Surrogate-model predictions

Si2N2O in Cmc21, Y on Si's site next to interstitial H; ML-estimated HSE06; binding energy (positive if bound) for n-type limit, EF = Ec: -0.29 eV
Si, complex of a substitutional Ga dopant and an interstitial vanadium atom; surrogate HSE06; binding energy (positive if bound) for Ga(Si)[-] + vanadium(i)[2+] -> (Ga(Si)-vanadium(i))[+]: 1.1 eV
bixbyite In2O3, Ca(In)-Cu(In); ML-estimated HSE06; binding energy (positive if bound) for Ca(In)[0] + Cu(In)[+] -> (Ca(In)-Cu(In))[+]: 0.88 eV
β-Si3N4 in P6_3/m, C(Si)-I(N); ML-HSE06 (remark: shallow levels aren't counted); (+/0) charge transition level above the VBM: 2.6 eV
monoclinic ZrO2 in P21/c, N on O's site next to interstitial O; ML-HSE06; binding energy (positive if bound) for N(O)[+] + O(i)[0] -> (N(O)-O(i))[+]: 2.19 eV
cubic diamond (C), H(i)-Li(i); surrogate HSE06; binding energy (positive if bound) for H(i)[+] + Li(i)[+] -> (H(i)-Li(i))[2+]: -0.36 eV
corundum (Al2O3), Nb(Al)-Si(Al); ML-predicted HSE06 (remark: shallow levels aren't counted); (3+/2+) charge transition level above the VBM: 3.32 eV
α-quartz SiO2, Ge(Si)-Li(i); ML-HSE06; binding energy (positive if bound) for n-type limit, EF = Ec: 2.07 eV
W in Im-3m, Re migration by the vacancy mechanism, bcc, on W's site, paired with a vacancy of W; ML-estimated r2SCAN; migration barrier: 2.05 eV
GaN, Mn(Ga)-Y(Ga); ML-predicted HSE06 (remark: shallow levels aren't counted); (2+/+) charge transition level above the VBM: 0.39 eV
4H-SiC in P6_3mc, In(C)-O(C); surrogate HSE06 (remark: shallow levels aren't counted); (3+/2+) charge transition level above the VBM: 0.13 eV
GaP, Hf(Ga)-V(Ga); ML-predicted HSE06; binding energy (positive if bound) for Hf(Ga)[+] + V(Ga)[-] -> (Hf(Ga)-V(Ga))[0]: 0.69 eV